Within ML-r2SCAN+rVV10 with HSE06 band edges, Al3Sc(111) bonded to antifluorite-structured Na2O(111) is found to have an electron barrier of 2.0 eV.

the β-In0.25Ga1.75O3–β-Al0.25In0.25Ga1.5O3 heterointerface, coherently strained to (010)-oriented β-Al0.75Ga1.25O3 was studied in an ML model of a dielectric-dependent hybrid with spin–orbit coupling (remark: this method failed a lab check), where its electron barrier from the first layer into the second equals 0.2 eV.

The (010) facet of orthorhombic Zn3AuAg2 (space group Fmmm, no. 69) was studied in ML-r2SCAN meta-GGA, where its work function equals 4.5 eV.

Within ML-r2SCAN meta-GGA, the (311) facet of cubic Ir6Zr2C (space group Fm-3m, no. 225) is found to have a work function of 4.5 eV.